Surrogate-model predictions

orthorhombic Si2N2O (No. 36), migration of the C interstitial, q=0 | ML-estimated r²SCAN | migration barrier 2.08 eV
m-ZrO2, Mg_Zr-Co_i associate | estimated HSE | E_bind for Mg_Zr^2- + Co_i^1+ -> (Mg_Zr-Co_i)^1- (isolated defects minus complex) 1.01 eV
HfO2 (Pca21), In on Hf's site next to La on Hf's site | estimated HSE | E_bind for In_Hf^1- + La_Hf^1- -> (In_Hf-La_Hf)^2- (isolated defects minus complex) -0.09 eV
GaN, Ti_Ga-Ni_i associate | surrogate HSE (remark: shallow levels aren't counted) | (1+/0) thermodynamic transition level above the valence band edge 2.66 eV
c-In2O3, Cl_O-Zn_In associate | ML-predicted HSE | E_bind for neutral pair from neutral constituents (isolated defects minus complex) 2.89 eV
α-quartz SiO2 (No. 154), Li_i-O_i associate | ML-estimated HSE | E_bind for Li_i^1+ + O_i^1- -> (Li_i-O_i)^0 (isolated defects minus complex) 1.67 eV
anatase TiO2, Nb_Ti-Mn_i associate | estimated HSE (remark: shallow levels aren't counted) | (3+/2+) thermodynamic transition level above the valence band edge 2.66 eV
C (Fd-3m), S on C's site next to Sb on C's site | ML-HSE | E_bind for neutral pair from neutral constituents (isolated defects minus complex) 2.86 eV
β-Ga2O3 (C2/m), Al on Ga's site next to K on Ga's site | surrogate HSE | E_bind for Fermi level in the middle of the gap (isolated defects minus complex) 0.11 eV
4H-SiC (P63mc), C on Si's site next to Ca on Si's site | ML-HSE | E_bind for C_Si^0 + Ca_Si^1+ -> (C_Si-Ca_Si)^1+ (isolated defects minus complex) 1.05 eV
rhombohedral LiTaO3 (No. 161), migration of the B interstitial, q=+1 | surrogate r²SCAN | migration barrier 1.12 eV
θ-Al2O3, Te_O-Cl_i associate | ML-estimated HSE (remark: shallow levels aren't counted) | (1+/0) thermodynamic transition level below the conduction band edge 3.86 eV
tetragonal rutile SnO2, Te_O-Cu_i associate | estimated HSE (remark: shallow levels aren't counted) | (4+/2+) thermodynamic transition level above the valence band edge 0.57 eV
HfSiO4 (I41/amd), As on Si's site next to Mn on Hf's site | ML-predicted HSE | E_bind for As_Si^1+ + Mn_Hf^1+ -> (As_Si-Mn_Hf)^2+ (isolated defects minus complex) -0.3 eV
ordered Hf0.5Zr0.5O2 (No. 7), Zn_Hf-V_Hf associate, modeled as an ordered alloy | surrogate HSE (remark: shallow levels aren't counted) | (2−/3−) thermodynamic transition level above the valence band edge 1.99 eV
2H-WSe2 (P63/mmc), Ca on W's site next to La on W's site | ML-estimated HSE | E_bind for neutral pair from neutral constituents (isolated defects minus complex) 1.47 eV
orthorhombic YF3 (No. 62), migration of the Ta interstitial, q=+5 | estimated HSE | migration barrier 2.52 eV
rhombohedral LaAlO3 (No. 167), substitutional N impurity at the O site paired with a vanadium interstitial defect | surrogate HSE (remark: shallow levels aren't counted) | (7+/6+) thermodynamic transition level above the valence band edge 0.45 eV
β-Si3N4 (No. 176), P_N-H_i associate | surrogate HSE | E_bind for Fermi level in the middle of the gap (isolated defects minus complex) 0.4 eV
α-SnO, F_O-Zr_Sn associate | ML-estimated HSE | E_bind for F_O^1+ + Zr_Sn^0 -> (F_O-Zr_Sn)^1+ (isolated defects minus complex) 0.01 eV
tetragonal SrTiO3 (I4/mcm), Nb on Ti's site next to S on O's site | estimated HSE (remark: shallow levels aren't counted) | (7+/5+) thermodynamic transition level above the valence band edge 1.06 eV
bixbyite Sc2O3, As_Sc-Te_O associate | ML-estimated HSE (remark: shallow levels aren't counted) | (0/2−) thermodynamic transition level above the valence band edge 4.43 eV
cubic Y2O3 (Ia-3), Sn on Y's site next to interstitial O | estimated HSE (remark: shallow levels aren't counted) | (2+/1+) thermodynamic transition level above the valence band edge 0.58 eV
C54 TiSi2 (No. 70), W–vacancy pair moving on the Si sublattice | estimated r²SCAN | migration barrier 1.87 eV